ML estimates for real and hypothetical materials (not simulated directly):

Task: estimate the ML-r2SCAN+rVV10 result for Bi4OSe3ClF3 (P3m1, #156).
Answer: E_form -1.37 eV atom⁻¹

Task: estimate the ML-r2SCAN meta-GGA result for K2Pt8P (potassium platinum phosphide) (Amm2, #38).
Answer: estimated E_g 0.00 eV

Q: What does ML-r2SCAN meta-GGA give for Ni2In/6H-SiC(0001)?
A: The interface energy E_int is 0.71 J m⁻².

Task: estimate the ML model of a dielectric-dependent hybrid with spin–orbit coupling result for the YAl0.25In0.75O3–SrZrO3 heterointerface (substrate: SrZrO3(001)) (remark: this method failed a lab check).
Answer: E_c(second layer) - E_c(first layer) 0.34 eV

Q: What does an ML model of a dielectric-dependent hybrid with spin–orbit coupling give for NaSbO3/K0.5Ag0.5SbO3 on LaAlO3(001) (remark: this method failed a lab check)?
A: The E_c(second layer) - E_c(first layer) is -1.21 eV.

Q: What does ML-r2SCAN meta-GGA give for Ga4Mn3Cu (Pmmm)?
A: The bulk modulus B_0 is 93 GPa.

Q: What does ML-HSE06 hybrid DFT give for amorphous Te51S25Ge15Si9 (remark: a learned potential made the glass)?
A: The estimated band gap E_g excluding band-tail states is 1.65 eV.

Q: What does ML-r2SCAN+rVV10 give for amorphous Si21As9P13Se57 (remark: a learned potential made the glass)?
A: The formation energy is -0.23 eV atom⁻¹.